# Properties predicted by machine learning (not calculations)

With ML-HSE06 + spin-orbit coupling, we obtain for the AlAs/AlAs heterojunction on Ge(110) (remark: this method failed a lab check) a ΔE_v (first layer relative to the second layer) of 0.01 eV.

With ML-HSE06 + spin-orbit coupling, we obtain for the AlAs/InxAl1−xP (x = 0.125) heterojunction on Si0.25Ge0.75(110) (remark: this method failed a lab check) a ΔE_v (AlAs relative to In0.125Al0.875P) of 0.41 eV.